Q: What does ML-r2SCAN+rVV10 give for BaMg2Sb2(0001) surface [P-3m1, #164]?
A: The VBM depth below vacuum is 4.22 eV.

Task: estimate the ML-r2SCAN result for C14H13Cl2NO4(110) surface [P-1, #2].
Answer: VBM depth below vacuum 5.73 eV

Q: What does ML-r2SCAN give for Mg4Al2Sn3SiN10(10-2) surface [P2_1, #4]?
A: The VBM depth below vacuum is 4.80 eV.

Q: What does ML-r2SCAN give for Ba2LuO5(010) surface [P-1, #2]?
A: The VBM depth below vacuum is 3.61 eV.

Q: What does ML-r2SCAN+rVV10 give for CuInTeS(010) surface [Cc, #9]?
A: The VBM depth below vacuum is 5.06 eV.

Task: estimate the ML-r2SCAN+rVV10 result for Rb8Cu8RhAu7O32(010) surface [Cc, #9].
Answer: VBM depth below vacuum 4.73 eV

Q: What does ML-r2SCAN give for Cu2TcCl6(0001) surface [R-3, #148]?
A: The VBM depth below vacuum is 6.16 eV.

Task: estimate the ML-r2SCAN result for BaLu2Te4(210) surface [Pnma, #62].
Answer: VBM depth below vacuum 5.04 eV

Q: What does ML-r2SCAN give for K2HgSnS4(001) surface [C2, #5]?
A: The VBM depth below vacuum is 5.14 eV.

Task: estimate the ML-r2SCAN+rVV10 result for fluorite-type RaF2(111) surface.
Answer: VBM depth below vacuum 7.37 eV

Task: estimate the ML-r2SCAN result for the (001) surface of Li2Ag2PdSe3S [P21/c].
Answer: VBM depth below vacuum 5.02 eV

Q: What does ML-r2SCAN+rVV10 give for Zn5TeS4(102) surface [I-4, #82]?
A: The VBM depth below vacuum is 6.08 eV.

Task: estimate the ML-r2SCAN+rVV10 result for SbAsO4(01-12) surface [P3_121, #152].
Answer: VBM depth below vacuum 7.37 eV

Task: estimate the ML-r2SCAN+rVV10 result for the (11-1) surface of SiPtSN11 [P21/c].
Answer: VBM depth below vacuum 6.67 eV

Q: What does ML-r2SCAN+D4 give for Be2PdBr6(20-1) surface [P2_1/c, #14]?
A: The VBM depth below vacuum is 6.82 eV.

Task: estimate the ML-r2SCAN+rVV10 result for La2ReO5(211) surface [I4/m, #87].
Answer: VBM depth below vacuum 4.76 eV

Q: What does ML-r2SCAN+rVV10 give for the (120) facet of NaNpO2(CO3) [Pmn2_1, #31]?
A: The VBM depth below vacuum is 4.74 eV.

Q: What does ML-r2SCAN give for LaB3O6(10-10) surface [P6_3, #173]?
A: The VBM depth below vacuum is 6.97 eV.

Task: estimate the ML-r2SCAN+rVV10 result for the (100) surface of Mg2CdSe3 [C2/m].
Answer: VBM depth below vacuum 5.60 eV

Q: What does ML-r2SCAN+rVV10 give for SnNiS2(100) surface [P2_1/m, #11]?
A: The VBM depth below vacuum is 4.77 eV.

Q: What does ML-r2SCAN give for Zn3CoSi2S8(100) surface [Ima2, #46]?
A: The VBM depth below vacuum is 6.09 eV.

Q: What does ML-r2SCAN+rVV10 give for GeCl6(1-11) surface [P-1, #2]?
A: The VBM depth below vacuum is 7.79 eV.

Task: estimate the ML-r2SCAN+rVV10 result for In2AlP3(110) surface [Cc, #9].
Answer: VBM depth below vacuum 5.65 eV

Q: What does ML-r2SCAN+rVV10 give for ZnGa2SnP4(102) surface [I-4, #82]?
A: The VBM depth below vacuum is 5.44 eV.

Task: estimate the ML-r2SCAN result for Li3SbO4(110) surface [P-43n, #218].
Answer: VBM depth below vacuum 6.37 eV

Q: What does ML-r2SCAN give for Sr2AgUS5(151) surface [Cmc2_1, #36]?
A: The VBM depth below vacuum is 4.86 eV.

Q: What does ML-PBEsol give for the (001) surface of KNa2Ti6N9 [C2/c]?
A: The VBM depth below vacuum is 1.98 eV.

Task: estimate the ML-r2SCAN result for Y2MgSnO6(10-14) surface [R-3, #148].
Answer: VBM depth below vacuum 6.31 eV

Task: estimate the ML-r2SCAN result for Ag2AlBO4(001) surface [Pca2_1, #29].
Answer: VBM depth below vacuum 5.47 eV

Q: What does ML-r2SCAN+rVV10 give for the (10-14) surface of CaSrSe2 [R-3m]?
A: The VBM depth below vacuum is 4.81 eV.

Q: What does ML-r2SCAN give for YGaAlN3(010) surface [Cc, #9]?
A: The VBM depth below vacuum is 4.18 eV.

Q: What does ML-r2SCAN+rVV10 give for Co2SiPo(102) surface [I-42d, #122]?
A: The VBM depth below vacuum is 4.51 eV.